At the ML-r2SCAN+rVV10 level, Fd-3m LaRu<sub>2</sub>(111) with a R-3m SmSI(0001) overlayer (remark: this method failed a lab check) shows an interface separation energy of 0.69 J/m². According to ML-r2SCAN+rVV10, R-3m NaTmS<sub>2</sub>(10-14) with an I4/mcm Hf<sub>2</sub>Si(001) overlayer (remark: this method failed a lab check) has an interface separation energy of 1.52 J/m². At the ML-r2SCAN+rVV10 level, Pmmn Ag<sub>3</sub>Sn(100) with a P3<sub>1</sub>21 BeF<sub>2</sub>(10-10) overlayer (remark: this method failed a lab check) shows an interface separation energy of 0.68 J/m². At the ML-r2SCAN+rVV10 level, C2/m Ga<sub>2</sub>O<sub>3</sub>(100) with a P6<sub>3</sub>/mcm Hf<sub>5</sub>Si<sub>3</sub>(0001) overlayer (remark: this method failed a lab check) shows an interface separation energy of 2.30 J/m². According to ML-r2SCAN+rVV10, Pnnm FeSe<sub>2</sub>(010) with a Pm-3m LuPd(100) overlayer (remark: this method failed a lab check) has an interface separation energy of 2.87 J/m². According to ML-r2SCAN+rVV10, Pm-3m CoGa(110) with a Pnma GeS(001) overlayer (remark: this method failed a lab check) has an interface separation energy of 1.23 J/m². According to ML-r2SCAN+rVV10, Fm-3m ScSe(100) on P4/nmm PrOBr(001) (remark: this method failed a lab check) has an interface separation energy of 0.33 J/m². At the ML-r2SCAN+rVV10 level, P2/c ScTaO4(010) on F-43m ZnTe(110), fit 3 (remark: this method failed a lab check) shows an interface separation energy of 0.31 J/m². At the ML-r2SCAN+rVV10 level, Pm-3m LaSn<sub>3</sub>(100) with a Pmc2<sub>1</sub> AlInN<sub>2</sub>(110) [wurtzite (10-10)] overlayer (remark: this method failed a lab check) shows an interface separation energy of 1.97 J/m². At the ML-r2SCAN+rVV10 level, P-31m CaSb<sub>2</sub>O<sub>6</sub>(10-12) with a Pm-3m ZrRu(110) overlayer (remark: this method failed a lab check) shows an interface separation energy of 3.58 J/m². According to ML-r2SCAN+rVV10, I-42d CuAlS2(110) on I41/amd HfSiO4(100) (remark: this method failed a lab check) has an interface separation energy of 0.95 J/m². At the ML-r2SCAN+rVV10 level, Fd-3m MgAl<sub>2</sub>O<sub>4</sub>(110) with an Im-3m W(110) overlayer, coincidence cell 2 (remark: this method failed a lab check) shows an interface separation energy of 1.75 J/m². At the ML-r2SCAN+rVV10 level, F-43m TiCoSb(110) on Fm-3m ThN(111) (remark: this method failed a lab check) shows an interface separation energy of 3.22 J/m². According to ML-r2SCAN+rVV10, P6<sub>3</sub>/mmc InSe(0001) with a P-62m Yb<sub>3</sub>Si<sub>5</sub>(10-10) overlayer (remark: this method failed a lab check) has an interface separation energy of 0.67 J/m². At the ML-r2SCAN+rVV10 level, Fm-3m MgO(100) with a P-3m1 Pr<sub>2</sub>O<sub>2</sub>S(0001) overlayer (remark: this method failed a lab check) shows an interface separation energy of 0.75 J/m². According to ML-r2SCAN+rVV10, C2/m Y<sub>2</sub>Si<sub>2</sub>O<sub>7</sub>(110) with a R-3m Y<sub>2</sub>C(0001) overlayer (remark: this method failed a lab check) has an interface separation energy of 1.26 J/m².